compound; space group; functional; interband ε2 (1.5 eV)
ScHo4S8; R-3m; ML-r2SCAN; 0.65
Ca3Pd9SiP2; P-3m1; ML-r2SCAN; 17.5
Ca3Zn8InCuIr3Rh16; P2/m; ML-r2SCAN; 31.7
BaPtBi; P-6m2; ML-r2SCAN+rVV10; 12.7
TiCrGaC; P-6m2; ML-r2SCAN; 24.9
Ca2CoIrN2; Pmmm; ML-r2SCAN; 9.9
TaCu2; P6/mmm; ML-r2SCAN; 39.6
Sc10RuPd3; R32; ML-r2SCAN; 23.5
Np3Se4; I-43d; ML-r2SCAN; 6.13
Ta2ZrMo; P4/mmm; ML-r2SCAN; 23.5
Ti3CoSn4Te2; P4/m; ML-r2SCAN; 26.4
Lu2Ti13C3N6; C2/m; ML-r2SCAN; 20.1
GePtTe; R3; ML-r2SCAN+rVV10; 19.7
YZrSn6Bi4H8; I4mm; ML-r2SCAN; 26.3
IrNi7; P-421c; ML-r2SCAN; 37.6
CaBi2O5; Cmcm; ML-r2SCAN; 0.92